Estimated by a model fitted to DFT

Within estimated r2SCAN+rVV10, RbTbSe2(10-14)/BaMg2Sb2(0001) is found to have a work of separation of 0.7 J/m². Within estimated r2SCAN+rVV10, the CaO(110)/RuAl(110) interface (remark: this method failed a lab check: a work of adhesion's change between two substrates) is found to have a work of separation of 1.6 J/m². TiAlN2(001) [rock salt (100)]/BaZnO2(01-12) was studied in estimated r2SCAN+rVV10 (remark: this method failed a lab check: work of separation), where its work of separation equals 2 J/m². Fe(110)/KLaO2(10-14) was studied in estimated r2SCAN+rVV10 (remark: this method failed a lab check: work of separation), where its work of separation equals 0.6 J/m².